Rough figures, taken from calculations and perturbed at random

{"compound": "4H-SiC", "system": "boron-sulfur pair (B_Si–S_C)", "method": "approximate HSE06 hybrid DFT", "transition level above valence band (+1/0) [eV]": 3.43}
{"compound": "hcp Ti", "space_group": "P63/mmc, no. 194", "system": "tantalum–vacancy pair moving on the titanium sublattice", "method": "approximate r2SCAN meta-GGA", "migration barrier (in all three dimensions) [eV]": 0.4}
{"compound": "monoclinic HfO2", "space_group": "P21/c, no. 14", "system": "lanthanum-lutetium pair (La_Hf–Lu_Hf)", "method": "approximate HSE06 hybrid DFT", "remark": "the host may rearrange around La_Hf–Lu_Hf(0)", "binding energy (positive if they attract) (between neutral defects) [eV]": 0.93}
{"compound": "θ-Al2O3", "space_group": "C2/m, no. 12", "system": "diffusion of interstitial antimony, charge state +5", "method": "approximate HSE06 hybrid DFT", "migration barrier (along [0 1 0]) [eV]": 3.19}
{"compound": "monoclinic Ga2O3", "system": "beryllium-titanium pair (Be_Ga–Ti_Ga)", "method": "approximate HSE06 hybrid DFT", "transition level below conduction band (+1/0) [eV]": 3.82}
{"compound": "ordered ferroelectric Hf0.5Zr0.5O2", "space_group": "Pc, no. 7", "system": "diffusion of interstitial argon, charge state 0", "method": "approximate r2SCAN meta-GGA", "remark": "r2SCAN's barrier changed by -0.35 eV from the smaller supercell to the larger, so it may not be converged in the cell's size", "migration barrier (along [0 0 1]) [eV]": 1.4}
{"compound": "CuAu-I ordered InGaAs2", "space_group": "P-4m2", "system": "Be on Ga's site next to a vacancy of As, an ordered alloy", "method": "approximate HSE06 hybrid DFT", "transition level above valence band (+2/0) [eV]": -0.16}
{"compound": "monoclinic ZrO2", "space_group": "P21/c", "system": "Al on Zr's site next to a vacancy of O", "method": "approximate HSE06 hybrid DFT", "transition level above valence band (0/-1) [eV]": 3.72}
{"compound": "α-quartz SiO2", "system": "germanium-lithium pair (Ge_Si–Li_i)", "method": "approximate HSE06 hybrid DFT", "binding energy (positive if they attract) (Fermi level at the valence band's top) [eV]": 0.41}
{"compound": "diamond (C)", "system": "oxygen-sulfur pair (O_C–S_C)", "method": "approximate HSE06 hybrid DFT", "remark": "O_C–S_C(0) has rearranged away from the named sites", "transition level above valence band (+1/0) [eV]": 2.16}
{"compound": "bixbyite Sc2O3", "space_group": "Ia-3, no. 206", "system": "diffusion of interstitial bromine, charge state +1", "method": "approximate HSE06 hybrid DFT", "migration barrier (in all three dimensions) [eV]": 2.16}
{"compound": "beta-Si3N4", "system": "magnesium-titanium pair (Mg_Si–Ti_Si)", "method": "approximate HSE06 hybrid DFT", "remark": "some electrons of Mg_Si–Ti_Si(-3) may be the host's own", "binding energy (positive if they attract) (Mg_Si(-2) + Ti_Si(-1) → Mg_Si–Ti_Si(-3)) [eV]": -0.79}
{"compound": "c-Si", "system": "carbon-cobalt pair (C_Si–Co_i)", "method": "approximate HSE06 hybrid DFT", "transition level above valence band (+1/0) [eV]": 0.26}
{"compound": "hexagonal La2O3", "system": "nitrogen-hydrogen pair (N_O–H_i)", "method": "approximate HSE06 hybrid DFT", "remark": "the host may rearrange around N_O–H_i(+6); N_O–H_i(+6) may not be converged; N_O–H_i(+5) may not be converged", "transition level above valence band (+6/+5) [eV]": 0.63}
{"compound": "AlN", "space_group": "P63mc", "system": "Cl migration by the interstitial mechanism, wurtzite, charge +1", "method": "approximate r2SCAN meta-GGA", "migration barrier (in all three dimensions) [eV]": 1.33}
{"compound": "InP", "space_group": "F-43m", "system": "Hf migration by the interstitial mechanism, zinc-blende, charge +4", "method": "approximate HSE06 hybrid DFT", "migration barrier (in all three dimensions) [eV]": 2.39}